Surrogate-model predictions

surrogate HSE06 predicts that the nearest-neighbour configuration of substitutional Fe on the Al site and an empty O lattice site in sapphire (Al2O3) has a binding energy (positive if they attract) (Fe_Al(0) + v_O(0) → Fe_Al–v_O(0)) of 1.69 eV.